Estimates, from a fitted model

# ML-estimated hardness [GPa]; ML-estimated formation enthalpy [eV/atom]; ML-estimated room-temperature thermal conductivity [W/(m K)]; ML-estimated bulk modulus [GPa]
SiVTaTiZrGe5 is 7.6 -0.53 7.4 143
NaSb$_4$Se$_3$Te$_{11}$V$_3$ is 1.1 -0.33 0.56 30.9
S$_8$Si$_{11}$ is 4.4 -0.44 7.8 32.3
Ce$_{0.9}$Bi$_{0.1}$Te$_{1.85}$ is 1.9 -1.43 1.22 53
CaCu$_3$O$_{12}$Si$_4$ is 12 -2.51 3.87 146
Fe0.96Al0.04AsBr is 3.9 -0.46 2.40 40.7
FePNiPd is 4.3 -0.43 8.4 178
Ti$_2$Al$_{0.5}$Sn$_{0.5}$C is 4.1 -0.78 34.4 150